Within ML-DFT-r2SCAN, Li7Cd5GaSi3O16 (space group P1) is found to have an elastic modulus (E) of 99 GPa. Within ML-DFT-r2SCAN, Ca8Mg4Be3Zn9Pd12 (space group C2) is found to have an elastic modulus (E) of 68 GPa. Mn15V5Ir36Au24 (space group R3) was studied in ML-DFT-r2SCAN, where its elastic modulus (E) equals 199 GPa. Within ML-r2SCAN+rVV10, Zr4Sc3Hg6As9Se6 (space group P2_1) is found to have an elastic modulus (E) of 66 GPa.